Neural-network predictions for materials that may not exist (not calculations)

N-terminated Ti₃AlN(001) with an Os(0001) overlayer; ML-r2SCAN+rVV10 (remark: this method failed a lab check); work of separation 4.15 J/m²
W₂C(101) with a Nb(110) overlayer; ML-r2SCAN+rVV10 (remark: this method failed a lab check); work of separation 4.81 J/m²
Ta₂C(0001) with a Cd(0001) overlayer; ML-r2SCAN+rVV10 (remark: this method failed a lab check); work of separation 2.85 J/m²
VN(001) with a Cu(001) overlayer; ML-r2SCAN+rVV10 (remark: this method failed a lab check); work of separation 1.88 J/m²
C-terminated Ti₃AlC(111) with a Tl(0001) overlayer; ML-r2SCAN+rVV10 (remark: this method failed a lab check); work of separation 1.58 J/m²
LaGaO₃(120) with a Tl(0001) overlayer; ML-r2SCAN+rVV10 (remark: this method failed a lab check); work of separation 0.53 J/m²
LaScO₃(001) with a Ca(001) overlayer; ML-r2SCAN+rVV10 (remark: this method failed a lab check); work of separation 1.13 J/m²
Pt₂Si(100) with an Ir(001) overlayer; ML-r2SCAN+rVV10 (remark: this method failed a lab check); work of separation 4.27 J/m²